Task: estimate the ML-r²SCAN result for Cr2PdPt6 in C2/m.
Answer: absorption of a small sphere in water (700 to 1350 nm) 2.87 μm²/μm³

Task: estimate the ML-r²SCAN result for Ti<sub>48</sub>MnIn<sub>16</sub>Fe<sub>7</sub> in P6/mmm.
Answer: absorption of a small sphere in water (700 to 1350 nm) 4.50 μm²/μm³

Task: estimate the ML-r²SCAN result for La<sub>8</sub>InGa<sub>7</sub>Pt<sub>12</sub> in R3m.
Answer: absorption of a small sphere in water (700 to 1350 nm) 5.96 μm²/μm³

Task: estimate the ML-r²SCAN result for MnNi<sub>2</sub>AsN in P4/mmm.
Answer: absorption of a small sphere in water (700 to 1350 nm) 6.15 μm²/μm³

Task: estimate the ML-r²SCAN result for MgPtGa in Pnma.
Answer: absorption of a small sphere in water (700 to 1350 nm) 3.65 μm²/μm³

Q: What does ML-r²SCAN give for Ca<sub>2</sub>CuAl<sub>2</sub> in C2/m?
A: The absorption of a small sphere in water (700 to 1350 nm) is 5.43 μm²/μm³.

Task: estimate the ML-r²SCAN+rVV10 result for Sr<sub>2</sub>Sb in I4/mmm.
Answer: absorption of a small sphere in water (700 to 1350 nm) 3.18 μm²/μm³

Q: What does ML-r²SCAN give for PdWRh<sub>6</sub> in P4/mmm?
A: The absorption of a small sphere in water (700 to 1350 nm) is 2.22 μm²/μm³.

Task: estimate the ML-r²SCAN result for CuNiRuPt in R-3.
Answer: absorption of a small sphere in water (700 to 1350 nm) 2.20 μm²/μm³

Task: estimate the ML-r²SCAN result for YPtAl<sub>11</sub> in C2/m.
Answer: absorption of a small sphere in water (700 to 1350 nm) 1.85 μm²/μm³

Q: What does ML-r²SCAN give for YSc2Al3P6 in P-4m2?
A: The absorption of a small sphere in water (700 to 1350 nm) is 3.03 μm²/μm³.

Task: estimate the ML-r²SCAN result for Ni<sub>2</sub>RuBi<sub>4</sub> in C2/m.
Answer: absorption of a small sphere in water (700 to 1350 nm) 4.44 μm²/μm³